Estimated by a model fitted to DFT

ML-estimated r²SCAN+rVV10 predicts that the interface between Al(001) and BaO(001) (remark: this method failed a lab check: a work of adhesion's change between two substrates) has a work of separation W_sep of 1.07 J/m^2.
ML-estimated r²SCAN+rVV10 predicts that the Pm-3m Ba3SnO(110)/P42/mnm RuO2(100) interface has a work of separation W_sep of 1.9 J/m^2.
ML-estimated r²SCAN+rVV10 predicts that R-3m MgCN2(11-20) on I4/mmm K2HgO2(110) has a work of separation W_sep of 0.73 J/m^2.
ML-estimated r²SCAN+rVV10 predicts that the Pmc21 AlGaN2(100) [wurtzite (11-20)]/Pm-3m CsCl(100) interface has a work of separation W_sep of 0.5 J/m^2.
ML-estimated r²SCAN+rVV10 predicts that the P-31m Ta2N(0001)/Fm-3m ZrO2(110) interface (remark: this method failed a lab check: work of separation) has a work of separation W_sep of 2.61 J/m^2.
ML-estimated r²SCAN+rVV10 predicts that the C2/m Pt3Si(10-1)/Cmce CoGe2(201) interface has a work of separation W_sep of 2.61 J/m^2.
ML-estimated r²SCAN+rVV10 gives the F-43m ZnSe(100)/Fm-3m K2Te(110) interface a work of separation W_sep of 0.71 J/m^2.
ML-estimated r²SCAN+rVV10 predicts that the Fm-3m Pd(100)/R-3m RbHoS2(0001) interface (remark: this method failed a lab check: work of separation) has a work of separation W_sep of 0.44 J/m^2.
ML-estimated r²SCAN+rVV10 predicts that the I4/m Nb5Se4(110)/Pm-3m YZn(100) interface has a work of separation W_sep of 2.03 J/m^2.
ML-estimated r²SCAN+rVV10 predicts that the Pm-3n W(111)/P-3m1 Ac2O3(0001) interface (remark: this method failed a lab check: work of separation) has a work of separation W_sep of 2.8 J/m^2.
ML-estimated r²SCAN+rVV10 gives the I-4 Cu2ZnSnSe4(001)/I4/mmm K2MgH4(001) interface a work of separation W_sep of 0.88 J/m^2.
ML-estimated r²SCAN+rVV10 predicts that the Pm-3m KZnF3(110)/Pnma LaScO3(001) interface has a work of separation W_sep of 2.19 J/m^2.
ML-estimated r²SCAN+rVV10 predicts that the Pm-3m Ti3AlN(111)/Fm-3m Cu(111) interface has a work of separation W_sep of 3.67 J/m^2.
ML-estimated r²SCAN+rVV10 predicts that the Fm-3m Pd(110)/P21/c SrNb2O6(010) interface (remark: this method failed a lab check: work of separation) has a work of separation W_sep of 1.25 J/m^2.
ML-estimated r²SCAN+rVV10 predicts that the Cmc21 Sr2Nb2O7(010)/P4mm BaTiO3(210) interface has a work of separation W_sep of 1.1 J/m^2.
ML-estimated r²SCAN+rVV10 gives the Fm-3m Ar(100)/Fm-3m MgO(100) interface a work of separation W_sep of 0.16 J/m^2.
ML-estimated r²SCAN+rVV10 predicts that the Pm-3m MgPd(110)/Fd-3m LaMg2(100) interface has a work of separation W_sep of 1.94 J/m^2.
ML-estimated r²SCAN+rVV10 predicts that the interface between Cu3Au(111) and B-terminated NbB2(0001) (remark: this method has passed no lab check, and failed one on pairs that react) has a work of separation W_sep of 3.07 J/m^2.
ML-estimated r²SCAN+rVV10 gives the P63/mmc Ti3Al(10-10)/I-4 InPS4(100) interface (remark: this method failed a lab check: work of separation) a work of separation W_sep of 2.71 J/m^2.
ML-estimated r²SCAN+rVV10 predicts that the P63/mcm Zr5Al3C(10-10)/Fm-3m KH(110) interface (remark: this method failed a lab check: work of separation) has a work of separation W_sep of 0.98 J/m^2.
ML-estimated r²SCAN+rVV10 gives the P21/m Ir4Si5(001)/Im-3m Li(100) interface a work of separation W_sep of 2.39 J/m^2.
ML-estimated r²SCAN+rVV10 gives Fm-3m CoSi2(110) on P63/mmc Ti2AlC(0001) a work of separation W_sep of 4.84 J/m^2.
ML-estimated r²SCAN+rVV10 predicts that the I-42d SiO2(101)/R-3 ZnGeO3(0001) interface has a work of separation W_sep of 0.87 J/m^2.
ML-estimated r²SCAN+rVV10 gives Fd-3m Si(100) on P-3m1 Rb2PtC2(10-10) a work of separation W_sep of 0.94 J/m^2.
ML-estimated r²SCAN+rVV10 predicts that the R-3c Zr3O(10-11)/I-42d ZnGeAs2(100) interface (remark: this method failed a lab check: work of separation) has a work of separation W_sep of 2.69 J/m^2.
ML-estimated r²SCAN+rVV10 predicts that the Fm-3m ZrO2(111)/Pnma BaCl2(001) interface has a work of separation W_sep of 0.46 J/m^2.
ML-estimated r²SCAN+rVV10 predicts that I4/mmm Sr2ZnN2(001) on I4/mmm CaO2(001) has a work of separation W_sep of 0.83 J/m^2.
ML-estimated r²SCAN+rVV10 predicts that the Pm-3m CuAu3(111)/P4/mmm SrNb4O6(001) interface has a work of separation W_sep of 1.5 J/m^2.
ML-estimated r²SCAN+rVV10 gives the F-43m BeS(110)/Pmc21 ScAlN2(010) [wurtzite (10-10)] interface a work of separation W_sep of 2.85 J/m^2.
ML-estimated r²SCAN+rVV10 predicts that the Pbam Ru5Si3(010)/I4/mcm Zr2Ni(101) interface has a work of separation W_sep of 4.68 J/m^2.
ML-estimated r²SCAN+rVV10 gives the Pm-3m VIr3(111)/Pm-3m ScRh3(110) interface a work of separation W_sep of 4.52 J/m^2.
ML-estimated r²SCAN+rVV10 gives the P63/mmc Ti2AlC(0001)/P6/mmm LaGa2(10-11) interface a work of separation W_sep of 2.97 J/m^2.